Machine-learning estimates, not calculations

compound, method, remark, work of separation [J/m²]
GeAsSe (001) with a hafnium disilicide (010) overlayer, ML-estimated r²SCAN+rVV10, this method failed a lab check: work of separation, 2.05
sodium pentasulfide (110) with a NbIr (110) overlayer, ML-estimated r²SCAN+rVV10, this method failed a lab check: work of separation, 3.06
silver aluminum telluride (110) with a Nb₃Si₂ (111) overlayer, ML-estimated r²SCAN+rVV10, this method failed a lab check: work of separation, 2.09
zirconium monosilicide (010) with a rhodium (100) overlayer, ML-estimated r²SCAN+rVV10, -, 6.21